A fitted model's guesses for possibly hypothetical materials (not calculations).

crystal & space group & functional & ρ_calc [g/cm3] \\
\hline
Ag₄CaGa₃Ti₃O₁₂(AsO₄) & P2₁ & ML-HSE06 & 5.23 \\
Zn₂VO₄F & P2₁/c & ML-r²SCAN+rVV10 & 4.75 \\
SrPtAuSb2 & P21/m & ML-r²SCAN+rVV10 & 10.0 \\
CaSiSe₃ & P2₁/c & ML-r²SCAN+rVV10 & 3.88 \\
VZn2Hg2P2Rh6 & Cmcm & ML-r2SCAN & 10.8 \\
CdIn₂As₂Te & P3m1 & ML-r²SCAN+rVV10 & 5.69 \\
Sc₄Al₂O & P2₁/m & ML-r2SCAN & 3.05 \\
Cu₁₅Sn₅Te₈Se₁₂ & P3 & ML-HSE06 & 5.93 \\